{"formula": "amorphous Al47Zr34Hf19 oxide", "xc": "ML-r2SCAN+rVV10", "remark": "a learned potential made the glass", "Young's modulus [GPa]": 147}
{"formula": "melt-quenched amorphous Ge31La36Se33", "xc": "ML-r2SCAN+rVV10", "remark": "a learned potential made the glass", "Young's modulus [GPa]": 49.5}
{"formula": "melt-quenched amorphous 38.2In2O3-14.5Al2O3-27.5ZrO2-19.8SnO2 (mol%)", "xc": "ML-r2SCAN+rVV10", "remark": "a learned potential made the glass", "Young's modulus [GPa]": 120}
{"formula": "a-Co44Fe40Nb16", "xc": "ML-DFT (r2SCAN)", "remark": "a learned potential made the glass; the modulus is about 15% above a fully relaxed glass's", "Young's modulus [GPa]": 154}
{"formula": "melt-quenched amorphous Lu43Te57", "xc": "ML-r2SCAN+rVV10", "remark": "a learned potential made the glass", "Young's modulus [GPa]": 43.2}
{"formula": "a-Ca81Fe8Zr7B4", "xc": "ML-DFT (r2SCAN)", "remark": "a learned potential made the glass; the modulus is about 15% above a fully relaxed glass's", "Young's modulus [GPa]": 19.2}
{"formula": "amorphous B51Ba31Si18 oxide", "xc": "ML-r2SCAN+rVV10", "remark": "a learned potential made the glass", "Young's modulus [GPa]": 44.0}
{"formula": "amorphous Co61Zn21Sn18 oxide", "xc": "ML-r2SCAN+rVV10", "remark": "a learned potential made the glass", "Young's modulus [GPa]": 109}
{"formula": "melt-quenched amorphous Si82H5Ir13 (ρ = 2.251 g/cm³)", "xc": "ML-r2SCAN+rVV10", "remark": "a learned potential made the glass", "Young's modulus [GPa]": 116}
{"formula": "melt-quenched amorphous Ti0.89Lu0.11O0.952N0.662", "xc": "ML-r2SCAN+rVV10", "remark": "a learned potential made the glass", "Young's modulus [GPa]": 155}
{"formula": "amorphous Nb41B38Ta13Si8", "xc": "ML-DFT (r2SCAN)", "remark": "a learned potential made the glass; the modulus is about 15% above a fully relaxed glass's", "Young's modulus [GPa]": 241}
{"formula": "amorphous La46Ti42Zn12 oxide", "xc": "ML-r2SCAN+rVV10", "remark": "a learned potential made the glass", "Young's modulus [GPa]": 94}